Estimates for ideal, clean interfaces

When P-3m1 HfTe2 (0001)/Cmcm TiSi2 (010) is calculated with ML-estimated r²SCAN+rVV10, the work of interfacial separation is 1.19 J/m².

When P63/mcm Zr5Si3(0001) on Cmcm HfTe5(010) is calculated with ML-estimated r²SCAN+rVV10, the work of interfacial separation is 1.89 J/m².

We ran ML-estimated r²SCAN+rVV10 on the Sb (0001)–Ta-terminated tungsten carbide-structured TaN (10−12) interface (remark: this method has passed no lab check, and failed one on pairs that react) and found that its work of separation (WoS) is 2.43 J/m².

When Im-3m W (100)/Fm-3m ErSb (100) is calculated with ML-estimated r²SCAN+rVV10, the work of interfacial separation is 3.47 J/m².

When the NiAl (110)–Mg-terminated MgB2 (0001) interface is calculated with ML-estimated r²SCAN+rVV10 (remark: this method has passed no lab check, and failed one on pairs that react), the work of separation (WoS) is 2.56 J/m².

We ran ML-estimated r²SCAN+rVV10 on P21/m Ta2Se3(10-1) on Pm-3m ThTe(110) and found that its work of interfacial separation is 1.22 J/m².

When P-3m1 CaO2H2(0001) on C2/m Y2Si2O7(010) is calculated with ML-estimated r²SCAN+rVV10, the work of interfacial separation is 1.13 J/m².

When P-3m1 Li2CeP2 (0001)/I-42m Cu2HgSiTe4 (110) is calculated with ML-estimated r²SCAN+rVV10, the work of interfacial separation is 0.63 J/m².

We ran ML-estimated r²SCAN+rVV10 on the Cu3Au (111)–NbC (001) interface (remark: this method has passed no lab check, and failed one on pairs that react) and found that its work of separation (WoS) is 2.14 J/m².

When Pnma LaLuO3 (001)/F-43m CdS (110) is calculated with ML-estimated r²SCAN+rVV10, the work of interfacial separation is 1.27 J/m².

We ran ML-estimated r²SCAN+rVV10 on Pm-3m ErMg (100)/P6_3/mmc Nb4AlC3 (0001) and found that its work of interfacial separation is 3.07 J/m².

We ran ML-estimated r²SCAN+rVV10 on Fm-3m Pd (110)/Pnma BaH2 (001) (remark: this method failed a lab check: work of separation) and found that its work of interfacial separation is 2.41 J/m².

When the Li (110)–Mg-terminated MgB2 (0001) interface is calculated with ML-estimated r²SCAN+rVV10 (remark: this method has passed no lab check, and failed one on pairs that react), the work of separation (WoS) is 1.37 J/m².

We ran ML-estimated r²SCAN+rVV10 on Fm-3m ThGe (100)/P4_2/mnm IrO2 (110) and found that its work of interfacial separation is 3.67 J/m².

When Pnma YCuS2(100) on I-42d CaGeN2(001) is calculated with ML-estimated r²SCAN+rVV10, the work of interfacial separation is 1.21 J/m².

We ran ML-estimated r²SCAN+rVV10 on P6_3/mmc Ru (0001)/P4/mmm PdHg (111) and found that its work of interfacial separation is 3.08 J/m².

When P63mc GaN(10-10) on I-42d MgGeAs2(100) is calculated with ML-estimated r²SCAN+rVV10, the work of interfacial separation is 1.5 J/m².

We ran ML-estimated r²SCAN+rVV10 on I4/mmm MoSi2 (001)/P2_1/c La2SiO5 (010) (remark: this method failed a lab check: work of separation) and found that its work of interfacial separation is 1.36 J/m².

When Pm-3n V3Sn (100)/Fm-3m KCl (100) is calculated with ML-estimated r²SCAN+rVV10 (remark: this method failed a lab check: work of separation), the work of interfacial separation is 0.44 J/m².

When Fm-3m Ag(110) on P3121 IrGe4(10-11) is calculated with ML-estimated r²SCAN+rVV10, the work of interfacial separation is 1.66 J/m².

When P4/mmm MnAl(001) on Pmc21 AlInN2(100) [wurtzite (11-20)] is calculated with ML-estimated r²SCAN+rVV10 (remark: this method failed a lab check: work of separation), the work of interfacial separation is 2.69 J/m².

When P6/mmm ScB2 (10-11)/Fm-3m CeO2 (110) is calculated with ML-estimated r²SCAN+rVV10 (remark: this method failed a lab check: work of separation), the work of interfacial separation is 1.99 J/m².

When P6_3/mmc La (0001)/P2_1/c Pt5Se4 (001) is calculated with ML-estimated r²SCAN+rVV10, the work of interfacial separation is 2.74 J/m².

When I4/mmm Pt2Si (100)/Fdd2 Ba3P4 (110) is calculated with ML-estimated r²SCAN+rVV10 (remark: this method failed a lab check: work of separation), the work of interfacial separation is 1.7 J/m².

When P63/mmc Hf3Al3C5(0001) on Cmcm HfSi2(001) is calculated with ML-estimated r²SCAN+rVV10, the work of interfacial separation is 2.45 J/m².

When Fm-3m CaF2 (111)/R-3 YI3 (0001) is calculated with ML-estimated r²SCAN+rVV10, the work of interfacial separation is 0.21 J/m².

We ran ML-estimated r²SCAN+rVV10 on C2/m NbTe2(20-1) on P-3m1 MgBr2(0001) (remark: this method failed a lab check: work of separation) and found that its work of interfacial separation is 0.24 J/m².

We ran ML-estimated r²SCAN+rVV10 on the Pd (001)–C49-structured TiSi2 (001) interface (remark: this method has passed no lab check, and failed one on pairs that react) and found that its work of separation (WoS) is 4.7 J/m².

We ran ML-estimated r²SCAN+rVV10 on P6/mmm YSi2 (10-10)/Pm-3m YPt3 (100) and found that its work of interfacial separation is 5.31 J/m².

We ran ML-estimated r²SCAN+rVV10 on Fm-3m Cu (111)/Pnnm Ti2Se (100) and found that its work of interfacial separation is 2.75 J/m².

When Fm-3m Au (111)/P6_3mc AlN (0001)A is calculated with ML-estimated r²SCAN+rVV10 (remark: this method failed a lab check: work of separation), the work of interfacial separation is 1.67 J/m².

We ran ML-estimated r²SCAN+rVV10 on Cmcm YGe (111)/Cmcm DyCl3 (010) (remark: this method failed a lab check: work of separation) and found that its work of interfacial separation is 0.76 J/m².